Formula & Method & Remark & Electron barrier from the first layer into the second [eV] \\
\hline
junction between Na$_{0.5}$Ag$_{0.5}$NbO$_{3}$ and LaAlO$_{3}$ (substrate: La$_{0.5}$Bi$_{0.5}$ScO$_{3}$(001)) & an ML model of a dielectric-dependent hybrid + spin-orbit coupling & this method failed a lab check & 2.08 \\
junction between β-Al$_{0.5}$Ga$_{1.5}$O$_{3}$ and β-Al$_{1.25}$Ga$_{0.75}$O$_{3}$ (substrate: β-Ga$_{2}$O$_{3}$(001)) & an ML model of a dielectric-dependent hybrid + spin-orbit coupling & this method failed a lab check & 0.72 \\
junction between K$_{0.5}$Ag$_{0.5}$NbO$_{3}$ and KTaO$_{3}$ (substrate: SrTiO$_{3}$(001)) & an ML model of a dielectric-dependent hybrid + spin-orbit coupling & this method failed a lab check & 0.57 \\
junction between β-Al$_{1.25}$In$_{0.25}$Ga$_{0.5}$O$_{3}$ and β-Al$_{0.5}$Ga$_{1.5}$O$_{3}$ (substrate: β-AlGaO$_{3}$(001)) & an ML model of a dielectric-dependent hybrid + spin-orbit coupling & this method failed a lab check & -0.23 \\
junction between CaSnO$_{3}$ and LaSc$_{0.25}$Lu$_{0.75}$O$_{3}$ (substrate: GdScO$_{3}$(001)) & an ML model of a dielectric-dependent hybrid + spin-orbit coupling & this method failed a lab check & 2.87 \\
junction between KTaO$_{3}$ and PbZr$_{0.75}$Sn$_{0.25}$O$_{3}$ (substrate: PrScO$_{3}$(001)) & an ML model of a dielectric-dependent hybrid + spin-orbit coupling & this method failed a lab check & 0.36 \\
junction between Sr$_{0.5}$Pb$_{0.5}$TiO$_{3}$ and LaAl$_{0.5}$Y$_{0.5}$O$_{3}$ (substrate: SrTiO$_{3}$(001)) & an ML model of a dielectric-dependent hybrid + spin-orbit coupling & this method failed a lab check & 3.07 \\
junction between CaSn$_{0.5}$Ge$_{0.5}$O$_{3}$ and Ba$_{0.5}$Sr$_{0.5}$TiO$_{3}$ (substrate: PbTiO$_{3}$(001)) & an ML model of a dielectric-dependent hybrid + spin-orbit coupling & this method failed a lab check & -0.39 \\
junction between β-Al$_{0.75}$Ga$_{1.25}$O$_{3}$ and β-Al$_{1.25}$Ga$_{0.75}$O$_{3}$ (substrate: β-In$_{0.25}$Ga$_{1.75}$O$_{3}$(010)) & an ML model of a dielectric-dependent hybrid + spin-orbit coupling & this method failed a lab check & 0.49 \\
junction between Sr$_{0.5}$Pb$_{0.5}$TiO$_{3}$ and Sr$_{0.5}$Pb$_{0.5}$Hf$_{0.5}$Ge$_{0.5}$O$_{3}$ (substrate: SrTiO$_{3}$(001)) & an ML model of a dielectric-dependent hybrid + spin-orbit coupling & this method failed a lab check & 1.35 \\
junction between β-Al$_{0.75}$In$_{0.25}$GaO$_{3}$ and β-Al$_{1.25}$In$_{0.25}$Ga$_{0.5}$O$_{3}$ (substrate: β-Al$_{0.25}$Ga$_{1.75}$O$_{3}$(010)) & an ML model of a dielectric-dependent hybrid + spin-orbit coupling & this method failed a lab check & 0.24 \\
β-Al1.25Ga0.75O3/β-Al0.75In0.5Ga0.75O3 on β-AlSc0.25Ga0.75O3(001) & an ML model of a dielectric-dependent hybrid + spin-orbit coupling & this method failed a lab check & -1.28 \\
junction between KTaO$_{3}$ and Ba$_{0.5}$Pb$_{0.5}$TiO$_{3}$ (substrate: KNbO$_{3}$(001)) & an ML model of a dielectric-dependent hybrid + spin-orbit coupling & this method failed a lab check & -0.24 \\
junction between KTaO$_{3}$ and La$_{0.5}$Y$_{0.5}$ScO$_{3}$ (substrate: SrTiO$_{3}$(001)) & an ML model of a dielectric-dependent hybrid + spin-orbit coupling & this method failed a lab check & 2.78 \\
junction between β-Al$_{1.5}$Ga$_{0.5}$O$_{3}$ and β-Al$_{1.25}$Ga$_{0.75}$O$_{3}$ (substrate: β-Al$_{0.75}$In$_{0.25}$GaO$_{3}$(010)) & an ML model of a dielectric-dependent hybrid + spin-orbit coupling & this method failed a lab check & -0.18 \\
junction between β-Ga$_{2}$O$_{3}$ and β-Al$_{1.5}$Ga$_{0.5}$O$_{3}$ (substrate: β-Al$_{0.75}$Ga$_{1.25}$O$_{3}$(001)) & an ML model of a dielectric-dependent hybrid + spin-orbit coupling & this method failed a lab check & 1.36 \\